Estimates, from a fitted model

# ML-estimated lattice parameter a [Å]
cubic zinc cadmium sulfide (Zn0.9Cd0.1S) [F-43m, cubic]: 5.73
Nd6FeSb2 [P-62m]: 8.3
MgIn2Se3I [F-43m]: 6.8
cubic Nb-Mo compound Nb0.4Mo0.6 [Im-3m, cubic]: 3.50
tetragonal Er3Si6N11 [P4bm, tetragonal]: 8.7
cubic strontium tin selenide (Sr0.9Sn0.1Se) [Fm-3m, cubic]: 9.2
hexagonal Ca3Co(CO)3 [P63/m, hexagonal]: 7.3
tetragonal Na2SrGeO4 [I-42m, tetragonal]: 6.6
cubic erbium zirconium iridium antimonide (Er0.56Zr0.56Ir0.98Sb0.9) [F-43m, cubic]: 7.7
tetragonal HfTe2WO9 [I41/a, tetragonal]: 9.6
tetragonal Mg2FeB2Rh5 [P4/mbm, tetragonal]: 9.5
tetragonal rubidium magnesium antimonide (RbMgSb2) [P4/nmm, tetragonal]: 4.87
cubic Sr-Rh-Cd compound SrRh4Cd12 [Im-3, cubic]: 9.7
hexagonal GePPr [P63/mmc, hexagonal]: 4.17
tetragonal zirconium titanium antimonide (ZrTiSb) [I4/mmm, tetragonal]: 3.91
Sr2CuRuO6 [I4/m]: 5.13
cubic magnesium nitride (MgN) [Pm-3m, cubic]: 3.70
tetragonal Sm-Zr-Sn compound SmZr4Sn2 [I4/mmm, tetragonal]: 8.4
cubic samarium osmium arsenide (SmOs4As12) [Im-3, cubic]: 8.5
La3TlSi [Pm-3m]: 5.38
AgNiBr3 [P63/mmc]: 5.55
hexagonal Ge2Co6B [P-62m, hexagonal]: 6.4
trigonal Si2In2Gd [P-3m1, trigonal]: 4.32
cubic Cu6SbS [Fm-3m, cubic]: 6.5
cubic rubidium sodium lutetium fluoride (Rb2NaLuF6) [Fm-3m, cubic]: 8.5
cubic Ge0.48Au0.52 [Fm-3m, cubic]: 5.21
cubic gallium germanide (Ga4Ge9) [P-43m, cubic]: 7.3
cubic In6Sb5Br7 [Pa-3, cubic]: 9.7
rhombohedral Ge0.45Sn0.55Sb2Te4 [R-3m, rhombohedral]: 4.27
tetragonal CaB1.8Al0.2H8 [P42/m, tetragonal]: 7.2
cubic Eu-La-Pd compound Eu0.54La0.46Pd3 [Pm-3m, cubic]: 4.29
tetragonal HoGe2C2 [P4/mbm, tetragonal]: 4.18